Estimates for ideal, clean interfaces

ML-predicted r2SCAN+rVV10 run on TaB2 (10-11) on top of ThTe (110) finished: separation work = 2.1 J/m^2
ML-predicted r2SCAN+rVV10 run on YPt2 (110) on top of Ca2SnO4 (101) (remark: this method failed a lab check: work of separation) finished: separation work = 1.6 J/m^2
ML-predicted r2SCAN+rVV10 run on I4/mmm WSi2(001) on I4/mcm CuAl2(101) finished: separation work = 2.6 J/m^2
ML-predicted r2SCAN+rVV10 run on P21/m Pt6Si5(001) on P-3m1 CaO2H2(0001) (remark: this method failed a lab check: work of separation) finished: separation work = 0.5 J/m^2